Estimated by a model fitted to DFT

The nearest-neighbour configuration of an extra Fe atom between lattice sites and Fe substituting for Si in Si-I was studied in ML-HSE06 (remark: shallow levels aren't counted), where its position of the +2/+1 level above the VBM equals 0.02 eV.

A single C atom replacing Ge as a nearest neighbour of a single La atom replacing Ge in quartz-type GeO2 was studied in ML-HSE06 (remark: shallow levels aren't counted), where its energy of the +1/0 transition above the valence band top equals 1.36 eV.

A complex of the N-on-B substitution and Si occupying one N site at nearest-neighbour separation in h-BN was studied in surrogate HSE06, where its reaction energy gain for N_B(+2) + Si_N(+1) → N_B–Si_N(+3) equals 2.48 eV.

Migration of interstitial Ru in MoS2 in P63/mmc (bulk 2H, charge +3) was studied in estimated r2SCAN, where its migration barrier equals 1.33 eV.

A defect pair of a carbon antisite on the silicon site and vanadium at an interstitial site in 4H-SiC was studied in ML-HSE06 (remark: shallow levels aren't counted), where its transition level above valence band (+1/0) equals 2.28 eV.

Migration of interstitial fluorine in GaSb in F-43m (zinc-blende, charge -1) was studied in surrogate r2SCAN, where its long-range migration barrier equals 0.91 eV.

Mn on the Ga sublattice next to W substituting for Ga in CuAu-type InGaAs2 (an ordered alloy) was studied in ML-HSE06 (remark: shallow levels aren't counted), where its +1/0 charge-state transition energy above the VBM equals 0.53 eV.

An extra, interstitial F atom beside Fe replacing a Si atom in α-quartz SiO2 in P3221 was studied in ML-predicted HSE06, where its binding energy for all-neutral constituents equals 1.49 eV.

Within ML-HSE06, S on O's site next to interstitial O in Hf0.5Zr0.5O2 in hafnia's polar orthorhombic form, with Hf and Zr in alternate (001) planes (remark: shallow levels aren't counted) is found to have a 0/-2 thermodynamic level (from VBM) of 2.88 eV.

Be on the Ga site paired with substitutional Zr on the Ga sublattice in wurtzite GaN in P63mc was studied in ML-HSE06, where its binding energy when E_F lies at the valence band's top equals 0.19 eV.

The B_Ga-F_As pair in zinc-blende GaAs was studied in ML-predicted HSE06, where its complex binding energy, B_Ga(0) + F_As(+2) → B_Ga–F_As(+2) equals 0.35 eV.

Interstitially diffusing Pd [+2] in Si2N2O in Cmc21 (orthorhombic) was studied in estimated r2SCAN, where its diffusion barrier equals 0.56 eV.